Predictions of a model fitted to DFT for known or invented materials (not first-principles results)

ML-r2SCAN meta-GGA predicts that AlPd₂Zn (space group P4/mmm, tetragonal) has a total solar absorptance of an opaque surface of 25 %.
ML-r2SCAN meta-GGA gives ThNpIn6 (space group P2) a total solar absorptance of an opaque surface of 32 %.
ML-r2SCAN meta-GGA predicts that GaCu6Au (space group P4/mmm) has a total solar absorptance of an opaque surface of 22 %.
ML-r2SCAN meta-GGA gives CaCu₁₃Ni₁₂Si₈ (space group R3̄m, rhombohedral) a total solar absorptance of an opaque surface of 40 %.
ML-r2SCAN meta-GGA predicts that Al₂Ga₆La₂VY₄ (space group P4/mbm, tetragonal) has a total solar absorptance of an opaque surface of 44 %.
ML-r2SCAN meta-GGA predicts that Al₈CaCo₃CuNi₃ (space group P4/mmm, tetragonal) has a total solar absorptance of an opaque surface of 41 %.
ML-r2SCAN meta-GGA predicts that Au₂Mn (space group Pnma, orthorhombic) has a total solar absorptance of an opaque surface of 36 %.
ML-r2SCAN meta-GGA predicts that CaLa3Al2 (space group P4/mmm) has a total solar absorptance of an opaque surface of 39 %.
ML-r2SCAN meta-GGA predicts that AlCo₆Ti (space group P4/mmm, tetragonal) has a total solar absorptance of an opaque surface of 38 %.
ML-r2SCAN meta-GGA predicts that Cu₂Ga₃MnNi₆Sc₇ (space group P6₃/mmc, hexagonal) has a total solar absorptance of an opaque surface of 41 %.
ML-r2SCAN meta-GGA predicts that HfNb3Sn2C2 (space group P3m1) has a total solar absorptance of an opaque surface of 42 %.
ML-r2SCAN meta-GGA predicts that Mn5Cr4Cu4Si4 (space group P4/mmm) has a total solar absorptance of an opaque surface of 45 %.